Estimated by a model fitted to DFT

[ML-estimated r²SCAN+rVV10] ReO3-type ScF3(110)/monoclinic ZrS3(001) interface: work of separation = 0.1 J/m^2
[ML-estimated r²SCAN+rVV10] monoclinic TaS3(10-1)/rhombohedral RbNdS2(10-14) interface (remark: this method failed a lab check: work of separation): work of separation = 0.4 J/m^2
[ML-estimated r²SCAN+rVV10] cubic FeRh(111)/NaCl-type LiI(100) interface (remark: this method failed a lab check: work of separation): work of separation = 0.8 J/m^2
[ML-estimated r²SCAN+rVV10] β-Co(110)/orthorhombic AlTaO4(010) interface (remark: this method failed a lab check: work of separation): work of separation = 1.4 J/m^2
[ML-estimated r²SCAN+rVV10] cubic LaPb3(100)/tetragonal SrMoO4(001) interface (remark: this method failed a lab check: work of separation): work of separation = 0.7 J/m^2
[ML-estimated r²SCAN+rVV10] tetragonal InGaAs2(001) [zincblende (100)]/body-centered cubic Ag3PO4(100) interface: work of separation = 1.4 J/m^2
[ML-estimated r²SCAN+rVV10] cubic LaNi2(110)/rock-salt NbN(100) interface: work of separation = 2.3 J/m^2
[ML-estimated r²SCAN+rVV10] B2 HoHg(110)/D019 Ti3Al(0001) interface: work of separation = 2.8 J/m^2